# Values estimated by a neural network for materials that may not exist

Calculations on the (11-20) facet of RbICl (space group P6_3cm, no. 185) with ML-r2SCAN+rVV10 yield a predicted gap at face of 1.98 eV.
Calculations on the (11-1) facet of RbC6O3IrH2Cl2 (space group P-1, no. 2) with ML-r2SCAN+rVV10 yield a predicted gap at face of 2.76 eV.
Calculations on the (010) surface of Mo8Te23 (space group P2/c) with ML-r2SCAN+U yield a predicted gap at face of 0.53 eV.
Calculations on the (001) surface of Ga2SeO6 (space group Pnnm) with ML-r2SCAN yield a predicted gap at face of 1.76 eV.
Calculations on the (210) surface of CuGaS2 (space group Pca21) with ML-r2SCAN+rVV10 yield a predicted gap at face of 1.19 eV.
Calculations on the (010) facet of CsCl4 (space group P2_1/c, no. 14) with ML-r2SCAN+rVV10 yield a predicted gap at face of 2.70 eV.
Calculations on the (102) surface of Sr4CeMg3Te6Se3 (space group P1) with ML-r2SCAN+rVV10 yield a predicted gap at face of 0.54 eV.
Calculations on the (001) facet of Na(H3VO4)(HSeO4) (space group P2_1, no. 4) with ML-r2SCAN+rVV10 yield a predicted gap at face of 3.00 eV.
With ML-r2SCAN+rVV10, we obtain for the (001) facet of Ba3Bi2S6 (space group C2/m, no. 12) a predicted gap at face of 1.17 eV.
Calculations on the (001) facet of BaZr2O5 (space group Cmcm, no. 63) with ML-r2SCAN yield a predicted gap at face of 3.80 eV.
With ML-r2SCAN+U, we obtain for the (111) facet of Tl2MgVF6 (space group Fm-3m, no. 225) a predicted gap at face of 1.56 eV.
Calculations on the (20-21) facet of BaNiS3 (space group P6_3/mmc, no. 194) with ML-r2SCAN+U yield a predicted gap at face of 0.23 eV.
Calculations on the (11-20) facet of InGeCl3 (space group R3c, no. 161) with ML-r2SCAN+rVV10 yield a predicted gap at face of 3.17 eV.
With ML-r2SCAN+U, we obtain for the (01-11) facet of Ra3SrTa2O9 (space group P-3m1, no. 164) a predicted gap at face of 3.64 eV.
Calculations on the (201) surface of BiSnInS4 (space group P21) with ML-r2SCAN+rVV10 yield a predicted gap at face of 1.12 eV.
With ML-r2SCAN, we obtain for the (01-12) facet of Ca4RhO6 (space group R-3c, no. 167) a predicted gap at face of 0.10 eV.
With ML-r2SCAN, we obtain for the (001) facet of BaY2O6 (space group Fddd, no. 70) a predicted gap at face of 3.11 eV.
With ML-r2SCAN+U, we obtain for the (11-26) facet of Sr4CdO6 (space group R-3c, no. 167) a predicted gap at face of 0.86 eV.
With ML-r2SCAN+rVV10, we obtain for the (110) facet of Ga2TeSe2 (space group I4_1md, no. 109) a predicted gap at face of 2.01 eV.
With ML-r2SCAN+U, we obtain for the (100) facet of GdMoO4 (space group I4_1/amd, no. 141) a predicted gap at face of 0.78 eV.
Calculations on the (211) facet of Ca2VScO6 (space group Fm-3m, no. 225) with ML-r2SCAN yield a predicted gap at face of 1.47 eV.
With ML-r2SCAN+rVV10, we obtain for the (010) facet of Zn3Sb2P4 (space group P-1, no. 2) a predicted gap at face of 0.59 eV.
With ML-r2SCAN, we obtain for the (010) facet of Be3WN4 (space group Pmn2_1, no. 31) a predicted gap at face of 3.44 eV.
With ML-r2SCAN, we obtain for the (010) facet of KSb3O4Cl2 (space group Amm2, no. 38) a predicted gap at face of 2.52 eV.
With ML-r2SCAN+U+rVV10, we obtain for the (401) facet of ScNF2 (space group C2/m, no. 12) a predicted gap at face of 3.64 eV.
With ML-r2SCAN, we obtain for the (011) surface of SrCuSbOSe2 (space group P21/m) a predicted gap at face of 1.10 eV.
With ML-r2SCAN, we obtain for the (01-1) facet of K3Ca2TlO6 (space group P-1, no. 2) a predicted gap at face of 1.33 eV.
With ML-r2SCAN, we obtain for the (310) surface of RbF·H2O (space group Pnma) a predicted gap at face of 5.63 eV.
Calculations on the (101) facet of C9H7BrAgMo3O2 (space group P-1, no. 2) with ML-r2SCAN+rVV10 yield a predicted gap at face of 1.08 eV.
Calculations on the (110) facet of AgZn2AlS4 (space group I-42m, no. 121) with ML-r2SCAN+rVV10 yield a predicted gap at face of 2.43 eV.
With ML-r2SCAN, we obtain for the (100) surface of B2SeS2 (space group I41md) a predicted gap at face of 1.25 eV.
With ML-r2SCAN+rVV10, we obtain for the (001) facet of Na2MgCl4 (space group I4/mmm, no. 139) a predicted gap at face of 5.67 eV.